Estimated by a model fitted to DFT

We ran ML-estimated r2SCAN+rVV10 on ZrCoBi(100) (F-43m) with a ZrN(100) (Fm-3m) overlayer (remark: this method failed a lab check: work of separation) and found that its ideal work of separation (W_sep) is 2.46 J/m².
When Lu(0001) (P63/mmc) with a LaMg(100) (Pm-3m) overlayer is calculated with ML-estimated r2SCAN+rVV10, the ideal work of separation (W_sep) is 1.85 J/m².